At the ML-r2SCAN+rVV10 level, a neutral vacancy on the Nb sublattice (V_Nb) in Mn2NbS6 [C2/m] (Nb-rich) shows a defect formation energy of 4.9 eV.